Machine-learning estimates, not calculations

crystal	functional	remark	separation work [J/m²]
I-43d Y2C3(100) on P-6m2 ZrTe(10-10)	ML-predicted r²SCAN+rVV10	-	1.26
CsCl-type TmTl(100) with a D03 LaMg$_3$(111) overlayer	ML-predicted r²SCAN+rVV10	-	2.23
orthorhombic PtGeSe(100) with a C15 NdMg$_2$(100) overlayer	ML-predicted r²SCAN+rVV10	this method failed a lab check: work of separation	2.56
monoclinic Y$_2$Si$_2$O$_7$(110) with a tetragonal Ca$_4$Sb$_2$O(001) overlayer	ML-predicted r²SCAN+rVV10	-	0.99